1. Bi2 Ce4 Cu3 S12 Sc1 [P2₁/m, No. 11]: ML-DFT-r2SCAN shear modulus of elasticity 35 GPa
2. CaNi4Au8 [I4/mmm]: ML-DFT-r2SCAN formation enthalpy -0.1 eV atom⁻¹